Machine-learning estimates, not calculations

estimated r2SCAN+rVV10 run on NbSe3(001)/Gd2Ti2O7(110) (remark: this method failed a lab check: work of separation) finished: ideal work of separation (W_sep) = 0.4 J/m2
estimated r2SCAN+rVV10 run on Ni3P(110)/B6As(10-11) (remark: this method failed a lab check: work of separation) finished: ideal work of separation (W_sep) = 1.99 J/m2
estimated r2SCAN+rVV10 run on Tl(0001)/V2C(110) stack (remark: this method has passed no lab check, and failed one on pairs that react) finished: separation work = 1.98 J/m2
estimated r2SCAN+rVV10 run on Pmmn Ag3Sn(001) on Ibam SiSe2(100) (remark: this method failed a lab check: work of separation) finished: ideal work of separation (W_sep) = 0.25 J/m2
estimated r2SCAN+rVV10 run on CoSi(100)/Cu2O(111) (remark: this method failed a lab check: work of separation) finished: ideal work of separation (W_sep) = 2.19 J/m2
estimated r2SCAN+rVV10 run on NdGa2(0001)/TiSi2(001) (Fddd) finished: ideal work of separation (W_sep) = 2.77 J/m2
estimated r2SCAN+rVV10 run on LaZn(111)/MgBe2N2(0001) (remark: this method failed a lab check: work of separation) finished: ideal work of separation (W_sep) = 0.89 J/m2
estimated r2SCAN+rVV10 run on Cmcm ZrGe2(010) on I41/a BaMoO4(001) (remark: this method failed a lab check: work of separation) finished: ideal work of separation (W_sep) = 0.95 J/m2
estimated r2SCAN+rVV10 run on CuAl2(101)/PaAs2(001) finished: ideal work of separation (W_sep) = 1.49 J/m2
estimated r2SCAN+rVV10 run on tetragonal GeO2(100)/SnO(001) finished: ideal work of separation (W_sep) = 0.24 J/m2
estimated r2SCAN+rVV10 run on Pm-3m LuMg(110) on R-3m RbLuO2(0001) (remark: this method failed a lab check: work of separation) finished: ideal work of separation (W_sep) = 0.28 J/m2
estimated r2SCAN+rVV10 run on ZrTe(10-10)/SrRuO3(010) finished: ideal work of separation (W_sep) = 1.32 J/m2
estimated r2SCAN+rVV10 run on Fm-3m CoSi2(111) on Fm-3m HfN(100) finished: ideal work of separation (W_sep) = 2.57 J/m2
estimated r2SCAN+rVV10 run on C2/m Nb6C5(11-1) on I-4 InPS4(100) (remark: this method failed a lab check: work of separation) finished: ideal work of separation (W_sep) = 2.63 J/m2
estimated r2SCAN+rVV10 run on Hf5Te4(100)/LuIr2(100) finished: ideal work of separation (W_sep) = 2.09 J/m2
estimated r2SCAN+rVV10 run on SnSe2(0001)/cubic ZnS(111)B finished: ideal work of separation (W_sep) = 0.33 J/m2
estimated r2SCAN+rVV10 run on Ti(0001)/TaP(103) finished: ideal work of separation (W_sep) = 4.31 J/m2
estimated r2SCAN+rVV10 run on Pt(001) on TiC(001) (rock salt structure) (remark: this method has passed no lab check, and failed one on pairs that react) finished: separation work = 3.38 J/m2
estimated r2SCAN+rVV10 run on YSe(100)/SrF2(111) (remark: this method failed a lab check: work of separation) finished: ideal work of separation (W_sep) = 0.62 J/m2
estimated r2SCAN+rVV10 run on TiAl(110)/Sm2O2S(0001) (remark: this method failed a lab check: work of separation) finished: ideal work of separation (W_sep) = 1.58 J/m2
estimated r2SCAN+rVV10 run on MgPdF6(0001)/Rb2S(111) finished: ideal work of separation (W_sep) = 1.12 J/m2
estimated r2SCAN+rVV10 run on Sm(0001)/Cu2CdGeTe4(001) (remark: this method failed a lab check: work of separation) finished: ideal work of separation (W_sep) = 2.04 J/m2
estimated r2SCAN+rVV10 run on PdSe2(001)/orthorhombic SrZrO3(101) finished: ideal work of separation (W_sep) = 0.63 J/m2
estimated r2SCAN+rVV10 run on ZrH2(101)/NdB6(111) finished: ideal work of separation (W_sep) = 1.98 J/m2
estimated r2SCAN+rVV10 run on PdCu3(110)/SrSb2O6(10-12) (remark: this method failed a lab check: work of separation) finished: ideal work of separation (W_sep) = 1.59 J/m2
estimated r2SCAN+rVV10 run on Ba5Ta4O15(0001)/Al4C3(0001) finished: ideal work of separation (W_sep) = 0.69 J/m2
estimated r2SCAN+rVV10 run on TaAs(001)/ZrMo2(100) finished: ideal work of separation (W_sep) = 4.67 J/m2
estimated r2SCAN+rVV10 run on ZrB12(110)/Li3N(10-10) (remark: this method failed a lab check: work of separation) finished: ideal work of separation (W_sep) = 2.45 J/m2
estimated r2SCAN+rVV10 run on TlSbTe2(0001)/Ge(111) finished: ideal work of separation (W_sep) = 0.57 J/m2
estimated r2SCAN+rVV10 run on InP(111)B/BaSe3(100) finished: ideal work of separation (W_sep) = 1.3 J/m2
estimated r2SCAN+rVV10 run on FeP2(101)/MgBe2N2(10-11) finished: ideal work of separation (W_sep) = 0.93 J/m2
estimated r2SCAN+rVV10 run on Y2C(0001)/6H SiC(0001)A (remark: this method failed a lab check: work of separation) finished: ideal work of separation (W_sep) = 3.56 J/m2